# Neural-network predictions for materials that may not exist

[ML-DFT-r2SCAN] amorphous Zr43B49N4Ta4 (remark: a learned potential made the glass): mean bond length ⟨d⟩ = 2.642 Å
[ML-DFT-r2SCAN] orthorhombic Pt3SiSr (Immm): ε2^inter(3 eV) = 11.2
[ML-DFT-r2SCAN] orthorhombic CaMnZn (Imma): elastic stiffness C44 = 44.9 GPa
[ML-DFT-r2SCAN] monoclinic BaO13Te4 (C2/c): predicted band-gap deformation potential dE_g/d ln V = -4.68 eV
[ML-DFT-r2SCAN] orthorhombic FeInTi4 (Amm2): elastic stiffness C33 = 177 GPa
[ML-DFT-r2SCAN] tetragonal Ge2La5Mn8Sc5 (P4/mmm): solar absorptance αs (opaque) = 42.9 %
[ML-DFT-r2SCAN] tetragonal AlCuF6Na (P4_2nm): strongest IR peak position = 566 1/cm
[ML-DFT-r2SCAN] cubic Ca5GaSb (P-43n): volume-normalised absorption cross-section of a small spherical particle in water over 700–1350 nm = 6.44 μm²/μm³
[ML-r2SCAN shifted to the HSE06 gap + SOC] orthorhombic CaCd3Mg2Se6 (P222): zero-frequency electronic refractive index = 2.29
[ML-DFT-r2SCAN] rhombohedral Cr3InMn2S8 (R-3m), 300 K: median phonon scattering time for heat-carrying modes = 43 ps
[ML-DFT-r2SCAN] trigonal Cu2GeMgS2Se2 (P3_121): magnetization M = 0.000 μB/atom
[ML-DFT-r2SCAN] tetragonal CrFeGa2 (P4/mmm): mean-field estimate of the ordering temperature = 1250 K
[ML-DFT-r2SCAN] orthorhombic C4Sc3 (Immm): ratio of bulk modulus to shear modulus = 1.51
[ML-r2SCAN+rVV10] monoclinic BiRb3S6Sc2 (C2/m): ρ_calc = 4.04 g/cm^3
[ML-DFT-r2SCAN] NbTiMnIr9 (R3m): elastic stiffness C13 = 190 GPa
[ML-DFT-r2SCAN] trigonal Co2Cu2Ni13PtZn6 (P3m1): μ0M = 0.371 T